Estimates, from a fitted model

# ML-estimated work function [electron-volts]
BaPd: 2.40
Al2RuV6Zr3: 4.13
Ca2GeTe3: 4.29
Fe0.2352Ni0.0048Ti2S4: 5.74
CoH6CCl3O: 4.96
SiTe4Au2: 5.06
KB2.835Si2.835: 3.33
Pb0.01Bi0.49Sb1.5Se0.09Te2.91: 5.07
LaNi4: 3.72
Al3Sn: 4.25
BrCo: 4.61
Fe2O2Rb: 1.80
Cu1.27Mn0.73O2: 5.30
Ag2C: 4.25
CsNbS10V2: 4.71
W0.6Cr0.4: 4.53